Machine-learning estimates, not calculations

Q: What does surrogate HSE06 hybrid DFT give for the Mg–Fe complex (Mg_Si–Fe_Si) in 4H-SiC (remark: shallow levels aren't counted)?
A: The transition level above valence band (-2/-3) is 2.35 eV.

Task: estimate the estimated HSE06 hybrid DFT result for the vacancy–Lu complex (V_Al–Lu_Al) in alpha-Al2O3 [R-3c] (remark: shallow levels aren't counted).
Answer: transition level above valence band (+1/0) 0.99 eV

Task: estimate the surrogate HSE06 hybrid DFT result for the Cu–Ge complex (Cu_i–Ge_Si) in quartz (SiO2) [P3_221] (remark: shallow levels aren't counted).
Answer: transition level above valence band (+2/+1) 1.32 eV

Q: What does estimated HSE06 hybrid DFT give for vanadium in an interstitial position complexed with a N-for-O substitution in β-Ga2O3 [C2/m] (remark: shallow levels aren't counted)?
A: The transition level above valence band (+4/+2) is 0.83 eV.

Q: What does ML-predicted HSE06 hybrid DFT give for the W–Ag complex (W_Hf–Ag_Hf) in ferroelectric orthorhombic HfO2 (remark: shallow levels aren't counted)?
A: The transition level above valence band (-7/-8) is 6.07 eV.

Q: What does ML-predicted HSE06 hybrid DFT give for the C–Ag complex (C_Hf–Ag_Hf) in hafnium zirconium oxide HfZrO4 [Pc] (ordered alloy) (remark: shallow levels aren't counted)?
A: The transition level above valence band (+2/+1) is 0.77 eV.

Task: estimate the surrogate HSE06 hybrid DFT result for the K–vacancy complex (K_i–V_Si) in beta-Si3N4 [P6_3/m] (remark: shallow levels aren't counted).
Answer: transition level above valence band (-2/-3) 2.65 eV

Task: estimate the ML-HSE06 hybrid DFT result for the P–Cl complex (P_Al–Cl_N) in 2H-AlN (remark: shallow levels aren't counted).
Answer: transition level above valence band (0/-2) 5.06 eV

Task: estimate the ML-HSE06 hybrid DFT result for Ga on Sn's site next to interstitial C in rutile SnO2 [P42/mnm] (remark: shallow levels aren't counted).
Answer: transition level above valence band (+3/+1) 2.3 eV

Q: What does ML-HSE06 hybrid DFT give for Nb on Ge's site next to interstitial C in rutile GeO2 [P42/mnm] (remark: shallow levels aren't counted)?
A: The transition level above valence band (+5/+3) is 0.97 eV.

Task: estimate the ML-estimated HSE06 hybrid DFT result for the Sr–Sr complex (Sr_Si–Sr_Hf) in hafnon (HfSiO4) (remark: shallow levels aren't counted).
Answer: transition level above valence band (0/-2) 1.64 eV

Task: estimate the ML-estimated HSE06 hybrid DFT result for the Cr–Se complex (Cr_i–Se_O) in indium gallium zinc oxide InGaZnO4 [P2/m] (ordered alloy) (remark: shallow levels aren't counted).
Answer: transition level above valence band (+5/+4) 0.11 eV

Task: estimate the ML-HSE06 hybrid DFT result for the F–Sr complex (F_i–Sr_La) in rhombohedral perovskite LaAlO3 (remark: shallow levels aren't counted).
Answer: transition level above valence band (+1/0) 0.26 eV

Q: What does surrogate HSE06 hybrid DFT give for the Zr–Mo complex (Zr_Zn–Mo_Zn) in B4 ZnO (remark: shallow levels aren't counted)?
A: The transition level above valence band (+3/+2) is 1.98 eV.

Q: What does ML-HSE06 hybrid DFT give for Bi on Si's site next to Ni on Si's site in diamond cubic Si [Fd-3m] (remark: shallow levels aren't counted)?
A: The transition level above valence band (+1/0) is 0.44 eV.

Task: estimate the estimated HSE06 hybrid DFT result for C on Zr's site next to interstitial Fe in monoclinic ZrO2 [P21/c] (remark: shallow levels aren't counted).
Answer: transition level above valence band (+2/+1) 2.51 eV

Task: estimate the estimated HSE06 hybrid DFT result for C on O's site next to a vacancy of Be in wurtzite BeO [P63mc] (remark: shallow levels aren't counted).
Answer: transition level above valence band (+2/+1) 2.7 eV

Task: estimate the ML-estimated HSE06 hybrid DFT result for the Y–B complex (Y_La–B_La) in hexagonal La2O3 (remark: shallow levels aren't counted).
Answer: transition level above valence band (0/-2) 4.67 eV

Task: estimate the surrogate HSE06 hybrid DFT result for the Sr–N complex (Sr_In–N_O) in bixbyite In2O3 [Ia-3] (remark: shallow levels aren't counted).
Answer: transition level above valence band (+2/+1) 1.68 eV

Task: estimate the estimated HSE06 hybrid DFT result for vanadium in an interstitial position complexed with a K-for-Ga substitution in wurtzite GaN (remark: shallow levels aren't counted).
Answer: transition level above valence band (+1/0) 2 eV

Task: estimate the estimated HSE06 hybrid DFT result for the In–Ga complex (In_B–Ga_B) in BN [F-43m] (remark: shallow levels aren't counted).
Answer: transition level above valence band (0/-1) 5.58 eV

Task: estimate the ML-estimated HSE06 hybrid DFT result for Cl on O's site next to Cu on Ti's site in anatase TiO2 [I41/amd] (remark: shallow levels aren't counted).
Answer: transition level above valence band (0/-1) 1.78 eV

Task: estimate the ML-estimated HSE06 hybrid DFT result for the Cr–P complex (Cr_i–P_Ge) in zinc-blende SiGe (ordered alloy) (remark: shallow levels aren't counted).
Answer: transition level above valence band (+2/+1) 0.33 eV

Task: estimate the ML-predicted HSE06 hybrid DFT result for the S–La complex (S_O–La_Sr) in tetragonal SrTiO3 [I4/mcm] (remark: shallow levels aren't counted).
Answer: transition level above valence band (+5/+3) 1.23 eV

Q: What does ML-estimated HSE06 hybrid DFT give for Ca on Mg's site next to La on Mg's site in MgO [Fm-3m] (remark: shallow levels aren't counted)?
A: The transition level above valence band (+1/0) is 6.45 eV.

Task: estimate the ML-predicted HSE06 hybrid DFT result for the Mg–Ga complex (Mg_Sc–Ga_O) in cubic Sc2O3 [Ia-3] (remark: shallow levels aren't counted).
Answer: transition level above valence band (+4/+2) 2.18 eV